1. Ba0.5Sr0.5Zr0.5Hf0.5O3/LaScO3 heterojunction, strained to YAl0.5Lu0.5O3 (001): an ML model of a dielectric-dependent hybrid with spin–orbit coupling (remark: this method failed a lab check) CBM of LaScO3 relative to Ba0.5Sr0.5Zr0.5Hf0.5O3 1.01 eV
2. β-Al0.25Ga1.75O3/β-Ga2O3 heterojunction, strained to β-Al0.75In0.25GaO3 (001): an ML model of a dielectric-dependent hybrid with spin–orbit coupling (remark: this method failed a lab check) CBM of β-Ga2O3 relative to β-Al0.25Ga1.75O3 -0.18 eV
3. K0.5Na0.5TaO3/BaZrO3 heterojunction, strained to BaTiO3 (001): an ML model of a dielectric-dependent hybrid with spin–orbit coupling (remark: this method failed a lab check) CBM of BaZrO3 relative to K0.5Na0.5TaO3 1.22 eV
4. β-Al0.75In0.5Ga0.75O3/β-AlInO3 heterojunction, strained to β-Al0.75Ga1.25O3 (−201): an ML model of a dielectric-dependent hybrid with spin–orbit coupling (remark: this method failed a lab check) CBM of β-AlInO3 relative to β-Al0.75In0.5Ga0.75O3 0.10 eV
5. K0.5Na0.5NbO3/K0.5Ag0.5Ta0.25Nb0.75O3 heterojunction, strained to KNbO3 (001): an ML model of a dielectric-dependent hybrid with spin–orbit coupling (remark: this method failed a lab check) CBM of K0.5Ag0.5Ta0.25Nb0.75O3 relative to K0.5Na0.5NbO3 0.05 eV
6. β-Al0.5Ga1.5O3/β-Al1.25In0.5Ga0.25O3 heterojunction, strained to β-Ga2O3 (−201): an ML model of a dielectric-dependent hybrid with spin–orbit coupling (remark: this method failed a lab check) CBM of β-Al1.25In0.5Ga0.25O3 relative to β-Al0.5Ga1.5O3 0.29 eV
7. PbTi0.5Ge0.5O3/PbZr0.25Ge0.75O3 heterojunction, strained to NdGaO3 (001): an ML model of a dielectric-dependent hybrid with spin–orbit coupling (remark: this method failed a lab check) CBM of PbZr0.25Ge0.75O3 relative to PbTi0.5Ge0.5O3 -0.12 eV
8. PbHfO3/LaAl0.5Ga0.5O3 heterojunction, strained to LaScO3 (001): an ML model of a dielectric-dependent hybrid with spin–orbit coupling (remark: this method failed a lab check) CBM of LaAl0.5Ga0.5O3 relative to PbHfO3 1.08 eV
9. LaLuO3/La0.5Y0.5Ga0.5Sc0.5O3 on KSbO3(001): an ML model of a dielectric-dependent hybrid with spin–orbit coupling (remark: this method failed a lab check) CBM of La0.5Y0.5Ga0.5Sc0.5O3 relative to LaLuO3 -0.32 eV
10. KSbO3/BaSnO3 heterojunction, strained to K0.5Na0.5TaO3 (001): an ML model of a dielectric-dependent hybrid with spin–orbit coupling (remark: this method failed a lab check) CBM of BaSnO3 relative to KSbO3 2.25 eV
11. β-AlLuO3/β-Al0.5In0.5GaO3 on β-Al1.5In0.5O3(001): an ML model of a dielectric-dependent hybrid with spin–orbit coupling (remark: this method failed a lab check) CBM of β-Al0.5In0.5GaO3 relative to β-AlLuO3 -2.09 eV
12. CaSnO3/PbHf0.5Ti0.5O3 heterojunction, strained to PrScO3 (001): an ML model of a dielectric-dependent hybrid with spin–orbit coupling (remark: this method failed a lab check) CBM of PbHf0.5Ti0.5O3 relative to CaSnO3 0.18 eV